Neural-network predictions for possibly hypothetical materials:

melt-quenched amorphous Al$_{0.58}$Ta$_{0.35}$Si$_{0.04}$Ti$_{0.03}$O$_{1.885}$ was studied in ML-HSE06 (remark: a learned potential made the glass), where its estimated bandgap with tail states equals 4.82 eV. amorphous Sb80Sc20 oxide was studied in ML-r²SCAN (remark: a learned potential made the glass), where its estimated bandgap with tail states equals 2.63 eV. Within ML-HSE06, amorphous Ge9S91 (remark: a learned potential made the glass) is found to have an estimated energy gap excluding band tails of 3.27 eV. amorphous Si67Mg19Y14 oxynitride with 37% N was studied in ML-HSE06 (remark: a learned potential made the glass), where its estimated bandgap with tail states equals 4.44 eV. Within ML-HSE06, amorphous Sc55Si40Ta5 oxide (remark: a learned potential made the glass) is found to have an estimated bandgap with tail states of 5.43 eV. Within ML-r²SCAN, amorphous Al60As40 oxide (remark: a learned potential made the glass) is found to have an estimated bandgap with tail states of 3.66 eV. Within ML-r²SCAN, amorphous Si77La17Ti6 oxide (remark: a learned potential made the glass) is found to have an estimated bandgap with tail states of 3.77 eV. Within ML-HSE06, melt-quenched amorphous Ge$_{0.23}$Si$_{0.22}$As$_{0.04}$Se$_{0.06}$S$_{0.45}$ (remark: a learned potential made the glass) is found to have an estimated energy gap excluding band tails of 2.44 eV. Within ML-HSE06, melt-quenched amorphous SiLaO$_x$N$_y$ (Si:La = 87:13, O:N = 87:13) (remark: a learned potential made the glass) is found to have an estimated bandgap with tail states of 4.86 eV. melt-quenched amorphous Si$_{0.07}$Sb$_{0.1}$Se$_{0.68}$S$_{0.15}$ was studied in ML-HSE06 (remark: a learned potential made the glass), where its estimated energy gap excluding band tails equals 2.06 eV. melt-quenched amorphous Ge$_{0.22}$Si$_{0.24}$S$_{0.54}$ was studied in ML-HSE06 (remark: a learned potential made the glass), where its estimated energy gap excluding band tails equals 2.60 eV. Within ML-r²SCAN, amorphous Si49La38Sr8Y5 oxynitride with 15% N (remark: a learned potential made the glass) is found to have an estimated bandgap with tail states of 3.60 eV. Within ML-HSE06, melt-quenched amorphous Si$_{0.53}$Al$_{0.37}$Y$_{0.1}$O$_{1.765}$ (remark: a learned potential made the glass) is found to have an estimated bandgap with tail states of 5.75 eV. melt-quenched amorphous Ga$_{0.09}$Ge$_{0.3}$Se$_{0.61}$ was studied in ML-r²SCAN+D3 (remark: a learned potential made the glass), where its estimated energy gap excluding band tails equals 1.66 eV. Within ML-r²SCAN, amorphous Mg59Se41 oxynitride with 21% N (remark: a learned potential made the glass) is found to have an estimated bandgap with tail states of 2.81 eV. Within ML-r²SCAN+D3, amorphous Al10As7Te83 (remark: a learned potential made the glass) is found to have an estimated energy gap excluding band tails of 0.93 eV.